AlAs4AuInTe (I-42m, tetragonal)
functional: ML-r²SCAN
ρλ along the most favorable axis: 21.6 ×10⁻¹⁶ Ω m²

Ag6Cu5S (Cmmm, orthorhombic)
functional: ML-r²SCAN
ρλ along the most favorable axis: 13.9 ×10⁻¹⁶ Ω m²

Ni4Sc3Si4 (Immm, orthorhombic)
functional: ML-r²SCAN
ρλ along the most favorable axis: 14.6 ×10⁻¹⁶ Ω m²

AlGe4Si3 (P4/mmm, tetragonal)
functional: ML-r²SCAN
ρλ along the most favorable axis: 24.4 ×10⁻¹⁶ Ω m²

Ca3Rh2Zn9 (Immm)
functional: ML-r²SCAN
ρλ along the most favorable axis: 11.8 ×10⁻¹⁶ Ω m²

Cu6Fe4RuZr (R3m, rhombohedral)
functional: ML-r²SCAN
ρλ along the most favorable axis: 15.6 ×10⁻¹⁶ Ω m²

AsAu3Ge2SbSn (Cmcm, orthorhombic)
functional: ML-r2SCAN+rVV10
ρλ along the most favorable axis: 16.2 ×10⁻¹⁶ Ω m²

HfSc2Ta3YZr2 (C2, monoclinic)
functional: ML-r²SCAN
ρλ along the most favorable axis: 11.5 ×10⁻¹⁶ Ω m²

CdFe12MgSi12 (Amm2, orthorhombic)
functional: ML-r²SCAN
ρλ along the most favorable axis: 25.8 ×10⁻¹⁶ Ω m²

Ga2PdPtTa2 (P-6m2, hexagonal)
functional: ML-r²SCAN
ρλ along the most favorable axis: 11.4 ×10⁻¹⁶ Ω m²

La2Al2Cu (Pmmm)
functional: ML-r²SCAN
ρλ along the most favorable axis: 16.5 ×10⁻¹⁶ Ω m²

Zn2ScTe3 (Cc)
functional: ML-r2SCAN+rVV10
ρλ along the most favorable axis: 39.3 ×10⁻¹⁶ Ω m²

Co2NP2Sr (I4/mmm, tetragonal)
functional: ML-r²SCAN
ρλ along the most favorable axis: 16.4 ×10⁻¹⁶ Ω m²

PtRu2 (I4/mmm)
functional: ML-r²SCAN
ρλ along the most favorable axis: 4.56 ×10⁻¹⁶ Ω m²

As2BaBiPd4 (P4/mmm, tetragonal)
functional: ML-r²SCAN
ρλ along the most favorable axis: 11.5 ×10⁻¹⁶ Ω m²

BiGe4SeTe2 (C2/m, monoclinic)
functional: ML-r2SCAN+rVV10
ρλ along the most favorable axis: 17.3 ×10⁻¹⁶ Ω m²